Surrogate-model predictions for real and hypothetical materials (not calculations)

## crystalline NbTaN2–a-SiO2 interface
ML-r²SCAN results
remark: a learned potential made the glass
unrelaxed work of separation: 0.5 J/m²

## Al3Au–a-Al2O3 interface
ML-r²SCAN results
remark: a learned potential made the glass
unrelaxed work of separation: 1.8 J/m²

## crystalline TaZrC2–a-ZrO2 interface, with 4.5 O/nm² at the interface
ML-r²SCAN results
remark: a learned potential made the glass
unrelaxed work of separation: 3.7 J/m²

## crystalline Pd3Zr on amorphous ZrO2
ML-r²SCAN results
remark: a learned potential made the glass
unrelaxed work of separation: 3.1 J/m²

## NbCa–a-HfSiO4 interface
ML-r²SCAN results
remark: a learned potential made the glass
unrelaxed work of separation: 2.5 J/m²

## largely disordered AuZr–a-HfO2 interface
ML-r²SCAN results
remark: a learned potential made the glass
unrelaxed work of separation: 3.5 J/m²

## PdRu–a-HfO2 interface
ML-r²SCAN results
remark: a learned potential made the glass
unrelaxed work of separation: 1.4 J/m²

## crystalline Rh3NbC4–a-HfO2 interface
ML-r²SCAN results
remark: a learned potential made the glass
unrelaxed work of separation: 1.8 J/m²

## crystalline Sb–a-HfSiO4 interface, with 7 O/nm² at the interface
ML-r²SCAN results
remark: a learned potential made the glass
unrelaxed work of separation: 1.5 J/m²

## Sb3Ni–a-HfO2 interface
ML-r²SCAN results
remark: a learned potential made the glass
unrelaxed work of separation: 0.3 J/m²

## crystalline Ca3HfN4–a-ZrO2 interface, with 4.5 O/nm² at the interface
ML-r²SCAN results
remark: a learned potential made the glass
unrelaxed work of separation: 3.8 J/m²

## largely disordered IrNi–a-Al2O3 interface, with 4.5 O/nm² at the interface
ML-r²SCAN results
remark: a learned potential made the glass
unrelaxed work of separation: 1.7 J/m²

## largely disordered CdHf on amorphous ZrO2 with 2 O/nm² between them
ML-r²SCAN results
remark: a learned potential made the glass
unrelaxed work of separation: 3.9 J/m²

## Mo3Ru–a-HfO2 interface
ML-r²SCAN results
remark: a learned potential made the glass
unrelaxed work of separation: 2.7 J/m²

## largely disordered Ru3Ca on amorphous Al2O3 with 4.5 O/nm² between them
ML-r²SCAN results
remark: a learned potential made the glass
unrelaxed work of separation: 2.9 J/m²

## BeTa–a-ZrO2 interface
ML-r²SCAN results
remark: a learned potential made the glass
unrelaxed work of separation: 3.6 J/m²

## largely disordered BaTi–a-ZrO2 interface, with 7 O/nm² at the interface
ML-r²SCAN results
remark: a learned potential made the glass
unrelaxed work of separation: 3.4 J/m²

## largely disordered Al3Cu–a-ZrO2 interface
ML-r²SCAN results
remark: a learned potential made the glass
unrelaxed work of separation: 2.2 J/m²

## largely disordered LaTc–a-HfO2 interface, with 4.5 O/nm² at the interface
ML-r²SCAN results
remark: a learned potential made the glass
unrelaxed work of separation: 3.4 J/m²

## Cd3Rh–a-ZrO2 interface, with 4.5 O/nm² at the interface
ML-r²SCAN results
remark: a learned potential made the glass
unrelaxed work of separation: 2.8 J/m²

## Ti3Ir–a-ZrO2 interface, with 7 O/nm² at the interface
ML-r²SCAN results
remark: a learned potential made the glass
unrelaxed work of separation: 3.9 J/m²

## crystalline Ta3W–a-ZrO2 interface
ML-r²SCAN results
remark: a learned potential made the glass
unrelaxed work of separation: 3.7 J/m²

## crystalline Nb3Ir–a-ZrO2 interface
ML-r²SCAN results
remark: a learned potential made the glass
unrelaxed work of separation: 3.6 J/m²

## Hf3Al–a-ZrO2 interface, with 2 O/nm² at the interface
ML-r²SCAN results
remark: a learned potential made the glass
unrelaxed work of separation: 4.1 J/m²

## Zr3Mg–a-HfO2 interface
ML-r²SCAN results
remark: a learned potential made the glass
unrelaxed work of separation: 2.7 J/m²

## GaNb on amorphous HfSiO4
ML-r²SCAN results
remark: a learned potential made the glass
unrelaxed work of separation: 0.6 J/m²

## crystalline Ta3AlN4–a-ZrO2 interface
ML-r²SCAN results
remark: a learned potential made the glass
unrelaxed work of separation: 2.3 J/m²

## largely disordered Pt3Ag–a-HfO2 interface, with 4.5 O/nm² at the interface
ML-r²SCAN results
remark: a learned potential made the glass
unrelaxed work of separation: 2.2 J/m²

## ReLa–a-ZrO2 interface
ML-r²SCAN results
remark: a learned potential made the glass
unrelaxed work of separation: 3.2 J/m²

## CrFe on amorphous Al2O3 with 4.5 O/nm² between them
ML-r²SCAN results
remark: a learned potential made the glass
unrelaxed work of separation: 2.0 J/m²

## NiZn on amorphous ZrO2
ML-r²SCAN results
remark: a learned potential made the glass
unrelaxed work of separation: 1.2 J/m²

## Pt3Au–a-HfO2 interface
ML-r²SCAN results
remark: a learned potential made the glass
unrelaxed work of separation: 1.2 J/m²